Predictions of a model fitted to DFT for known or invented materials (not first-principles results):

ML-DFT (r2SCAN) run on (100) monoclinic Au4Cu2Y3 surface (space group C2/m, No. 12) finished: surface energy = 1.20 J/m2
ML-DFT (r2SCAN) run on (001) triclinic Ba3Br4Cl2 surface (space group P1, No. 1) finished: surface energy = 0.26 J/m2